These calculated values have been blurred a little, so none is exact

Q: What does approximate HSE06 give for the first-neighbour pair formed by the F-on-O substitution and the O monovacancy in theta-Al2O3 (space group C2/m)?
A: The transition level above valence band (+3/+1) is 2.21 eV.

Task: estimate the approximate HSE06 result for C on O's site next to a vacancy of O in HfO2 (space group Pca21).
Answer: transition level for -2/-4 relative to the VBM 5.52 eV

Task: estimate the approximate HSE06 result for a Nb_Zr substitution paired with yttrium in place of one zirconium atom in monoclinic ZrO2.
Answer: +1/0 ionization level above the VBM 0.61 eV

Q: What does approximate HSE06 give for a complex of substitutional scandium on the hafnium sublattice and the oxygen vacancy in HfZrO4 (space group Pc) (an ordered alloy)?
A: The transition level above valence band (+1/0) is 4.22 eV.